Pr3Sn5 in Cmcm by ML-DFT-r2SCAN -> real part of the dielectric function at 633 nm 2